At the ML-r2SCAN+U and HSE06 level, CsKNaFeF6 [R-3m, no. 166] shows an electronic permittivity of 2.1.
According to ML-hybrid DFT (HSE06), the beryllium telluride(10-12) surface [P6422, no. 181] (from the bulk band edges) has an ionization potential of 5.5 eV.
At the ML-DFT (r2SCAN) level, La2BiO2 [Cmcm, no. 63] shows an energy of formation of -2.9 eV per atom.
According to ML-DFT (r2SCAN), a dilute Mn dopant in elemental tin [I41/amd, no. 141] has a heat of solution from its element of 0.5 eV.
According to ML-r2SCAN with HSE06 band edges, the Ba vacancy (V_Ba) in Ba2C3 [Cmce, no. 64] (optimal growth conditions for forming the defect) (remark: further charges may be stable) has a formation energy with Fermi level in mid gap of 2.8 eV.
At the ML-hybrid DFT (HSE06) level, Ge4H4CuN4O6 [Pmna, no. 53] shows an electronic permittivity of 3.0.
At the ML-r2SCAN+rVV10 level, the KSbI4(20-1) surface [C2/m, no. 12] shows an ionization potential of 6.1 eV.
According to ML-r2SCAN with hybrid band edges, the Sn0.9Al0.1O1.95/silicon insulator-semiconductor interface (remark: a learned potential made the glass; this method failed a lab check) has an electron barrier of -1.3 eV.
At the ML-DFT (r2SCAN) level, CsLuMg6S8 [R-3m, no. 166] (temperature: 300) shows a mean lattice thermal conductivity with one isotope of each element at 300 K by the Boltzmann equation in r2SCAN of 8 W/(m K).
At the ML-DFT (r2SCAN) level, the neutral Pt vacancy (Vac_Pt) in V4Mo3PdPt16 [Immm, no. 71] (under platinum-rich conditions) shows a defect formation energy of 1.7 eV.
According to ML-HSE06+SOC, the indium nitride–zinc oxide heterointerface, strained to Mg0.1875Zn0.8125O (0001) (remark: this method failed a lab check) has a hole barrier from the first layer into the second of 0.7 eV.
At the ML-r2SCAN+rVV10 level, Ba3Al3P5 [R-3c] (remark: without LO-TO splitting) shows a top optical phonon of 460 cm⁻¹.